Values estimated by a neural network for real and hypothetical materials:

ML-r2SCAN+rVV10 with HSE06 band edges run on Co (0001)/monolayer GeSe contact (remark: this method failed a lab check) finished: n-type Schottky barrier height = 1.0 eV
ML-r2SCAN+rVV10 with HSE06 band edges run on Sn (100)/monolayer BiOI contact (remark: this method failed a lab check) finished: n-type Schottky barrier height = -0.3 eV
ML-r2SCAN+rVV10 with HSE06 band edges run on monolayer PdSe2 on Pt(111) (remark: this method failed a lab check) finished: n-type Schottky barrier height = 1.0 eV
ML-r2SCAN+rVV10 with HSE06 band edges run on In (001)/monolayer WS2 contact (remark: this method failed a lab check) finished: n-type Schottky barrier height = 0.5 eV
ML-r2SCAN+rVV10 with HSE06 band edges run on As (0001)/monolayer PtS2 contact (remark: this method failed a lab check) finished: n-type Schottky barrier height = 0.4 eV
ML-r2SCAN+rVV10 with HSE06 band edges run on monolayer PbI2 on TiS2 (remark: this method failed a lab check) finished: n-type Schottky barrier height = 1.7 eV
ML-r2SCAN+rVV10 with HSE06 band edges run on monolayer MoSi2N4 on Re(0001) (remark: this method failed a lab check) finished: n-type Schottky barrier height = 0.3 eV
ML-r2SCAN+rVV10 with HSE06 band edges run on HfSiS/monolayer MoSe2 contact (remark: this method failed a lab check) finished: n-type Schottky barrier height = 1.0 eV